* HfSi/GaSb(110) Schottky contact: ML-r²SCAN interface energy 1.16 J/m²
* rhombohedral Li2Ca2MgSn2Te6 (#166), point defect H_i: an ML model of the study of a defect (r2SCAN+rVV10, against HSE06's band edges) (remark: further charges may be stable) defect's formation energy in mid-gap, under the growth that favours it 1.42 eV
* I4/mmm Rb2CaH4(001) on R3m InSe(0001): ML-r2SCAN+rVV10 (remark: this method failed a lab check) work of separation 0.19 J/m²
* amorphous Si96Al4 oxynitride with 31% N: ML-r²SCAN (remark: a learned potential made the glass) formation energy -2.23 eV/atom
* rhombohedral GeSiAs (#166), temperature: 300: ML-r2SCAN+D4 mean lattice thermal conductivity with one isotope of each element at 300 K by the Boltzmann equation in r2SCAN 45 W/(m K)
* orthorhombic Er2InTe (#63): ML-r²SCAN plasma frequency 3.05 eV
* orthorhombic Tl4AsPd7Se8 (#65), (311) surface: ML-r2SCAN+rVV10 work function 4.84 eV
* Si0.63B0.37O0.91N0.6 glass: ML-r2SCAN+rVV10 (remark: a learned potential made the glass) density 2.34 g/cm³
* Sc6In5Ga13Si2 (Imm2): ML-r²SCAN formation energy -0.39 eV/atom
* In0.8125Al0.1875As0.625P0.375/AlAs0.1875Sb0.8125 on GaP(001): ML-HSE06+SOC (remark: this method failed a lab check) hole barrier from the first layer into the second -0.61 eV
* orthorhombic CaNb2O4(010)/hexagonal MoTe2(0001) interface: ML-r2SCAN+rVV10 (remark: this method failed a lab check) work of separation 0.79 J/m²
* triclinic LiCd2Cu3Si2Te8 (#2): ML-DD-RSH-CAM with spin-orbit coupling predicted band gap 1.68 eV
* orthorhombic PtGeSe (#29), point defect As_Se: ML-HSE06 (remark: further charges may be stable) transition level above valence band (+1/0) 0.07 eV
* monoclinic Li4NbO4F (#9): ML-r²SCAN mean electron effective mass 2.34 m_e
* InAs/InGaSb (In fraction 0.6875) heterojunction, strained to In0.3125Ga0.6875Sb (001): ML-HSE06+SOC (remark: this method failed a lab check) hole barrier from the first layer into the second -0.58 eV
* orthorhombic MgSiAsP (#24), point defect Au_i: an ML model of the study of a defect (r2SCAN, against HSE06's band edges) (remark: further charges may be stable) defect's formation energy in mid-gap, under the growth that favours it 1.47 eV
* trigonal CaBaVF6 (#163): ML-HSE06 electronic permittivity 2.09
* cubic CaSr3F8 (#221), point defect Cr_Sr: ML-HSE06 (remark: further charges may be stable) transition level above valence band (0/-1) 7.60 eV
* tetragonal GaAlAs2 (#122), point defect Si_Al, in the growth that favours it most: ML-r2SCAN with HSE06 band edges (remark: further charges may be stable) formation energy with Fermi level in mid gap 0.42 eV
* crystalline Nb3TiN4 on amorphous Al2O3: ML-r²SCAN (remark: a learned potential made the glass) unrelaxed work of separation 1.22 J/m²
* rhombohedral YZn3Hf12C4N12 (#166): ML-r²SCAN bulk modulus 239 GPa
* hexagonal LiCa4In3 (#194), (10-12) surface: an ML model of the study of adsorption in HSE06+D4 (starting from r2SCAN+rVV10's structures) adsorption energy of O by HSE06+D4 -2.32 eV
* amorphous Si41Y38Sc14Al7 oxide: ML-HSE06 (remark: a learned potential made the glass) predicted gap with tail states 5.66 eV
* Ba2SrPt (Cmmm), (001) surface: ML-r2SCAN+rVV10 surface energy 0.36 J/m2